Within ML-DFT (r2SCAN), W9Ni2S6 in P-62m is found to have a L* (CIELAB colour) of 73.
Within ML-DFT (r2SCAN), Mn7N3 in Pnma is found to have a L* (CIELAB colour) of 74.
La4WNTe2 in P2/m was studied in ML-r²SCAN+rVV10, where its L* (CIELAB colour) equals 65.
Within ML-DFT (r2SCAN), La3Cu2Si4NiPd3 in P-4m2 is found to have a L* (CIELAB colour) of 73.
Within ML-DFT (r2SCAN), TiAg2Au in I-4m2 is found to have a L* (CIELAB colour) of 74.
Within ML-DFT (r2SCAN), Ni4La3Si4 in Immm is found to have a L* (CIELAB colour) of 72.
Within ML-DFT (r2SCAN), Ga6InTi in C2/m is found to have a L* (CIELAB colour) of 86.
Within ML-DFT (r2SCAN), Mn6Ga5 in Pmmm is found to have a L* (CIELAB colour) of 77.